Machine-learning estimates, not calculations

Task: estimate the estimated HSE06 result for arsenic in place of one oxygen atom paired with a gallium interstitial in beta-Ga2O3 (C2/m).
Answer: binding energy (positive if they attract) (As_O(+1) + Ga_i(+3) → As_O–Ga_i(+4)) -0.33 eV

Q: What does ML-estimated HSE06 give for Na occupying one Ga site adjacent to the In-on-Ga substitution in wurtzite GaN (remark: shallow levels aren't counted)?
A: The -1/-2 transition level relative to the CBM (downward) is 2.06 eV.

Q: What does ML-predicted HSE06 give for Ga on Y's site next to In on Y's site in bixbyite Y2O3?
A: The reaction energy gain for Ga_Y(-2) + In_Y(0) → Ga_Y–In_Y(-2) is 0.21 eV.

Task: estimate the ML-r2SCAN result for the interstitial I atom with charge +1 in 4H-SiC.
Answer: rate-limiting migration barrier 1.84 eV

Q: What does ML-estimated HSE06 give for the Cu_Ge-P_Ge pair in quartz-type GeO2?
A: The binding energy for all-neutral constituents is 5.33 eV.

Task: estimate the ML-HSE06 result for a complex of Zr occupying one Si site and an extra C atom between lattice sites at nearest-neighbour separation in low quartz (SiO2).
Answer: energy gain upon Zr_Si(0) + C_i(-1) → Zr_Si–C_i(-1) 1.1 eV

Task: estimate the estimated HSE06 result for a Pd atom occupying a Si site beside a N_Si substitution in silicon.
Answer: binding energy (attraction positive) for N_Si(0) + Pd_Si(-1) → N_Si–Pd_Si(-1) 1.78 eV

Task: estimate the ML-estimated HSE06 result for Cd at a site normally held by B as a nearest neighbour of a vacancy left by a missing N atom in cubic BN.
Answer: reaction energy gain for Cd_B(0) + v_N(+1) → Cd_B–v_N(+1) 4.25 eV